Estimates, from a fitted model

For each compound: ML-estimated static dielectric constant; ML-estimated formation enthalpy [eV/atom]; ML-estimated volume modulus [GPa]
Zn0.1Co0.9V2O6: 13.7, -2.15, 65
Er3Y5O12: 12.3, -3.93, 150
YbTiPO6: 16.2, -3.25, 140
C5ClBr3: 4.09, 0.12, 11
ordered Si0.5Sn0.5O2: 8.8, -2.50, 130
Ba2MgTi2O7: 21.9, -3.34, 100
GeS0.1O0.9: 12.9, -1.27, 42
CaGe2(BO4)2: 8.0, -2.53, 100